Machine-learned estimates follow: all values approximate what the named method would give, and none is a calculation or measurement. Some random noise has been added.

The predicted association energy (neutral pair from neutral constituents, > 0 is attractive) for a vacancy of Si next to interstitial vanadium in zinc-blende SiGe (F-43m, an ordered alloy), using ML-HSE06, is 3.0 eV.
For reference, the ML-HSE06 E_bind for neutral pair from neutral constituents (energy cost of separating the pair) for the complex formed by a substitutional S impurity and interstitial N in α-Ge is 1.96 eV.
The short answer is that the ML-HSE06 interstitial binding energy (relative to the existing neutral cluster and a distant neutral interstitial, positive if bound) for diamond cubic Si (Fd-3m) containing boron at an interstitial site attached to a cluster of one As substituted next to a vacancy is 6.71 eV.
For O on Ge's site next to Sr on Ge's site in zinc-blende SiGe (F-43m, an ordered alloy), the ML-HSE06 binding energy (positive if they attract) (between neutral defects) is 3.8 eV.
With the ML-HSE06 functional, the incremental interstitial binding energy for the defect in elemental silicon made by adding a single palladium interstitial to a dopant-vacancy complex of composition In2V (remark: all defects neutral) works out to 2.47 eV.
The ML-HSE06 value of the binding energy (neutral pair from neutral constituents, positive if bound) for the Mg(Si)–Hᵢ complex in zinc blende SiGe (F-43m, ordered alloy) is 1.42 eV.
The value we adopt for the ML-HSE06 pairing energy (energy cost of separating the pair) for neutral defects of interstitial copper next to interstitial zinc (Cu_i–Zn_i) in zinc-blende Si0.5Ge0.5 (F-43m, an ordered alloy) is about 0.9 eV.
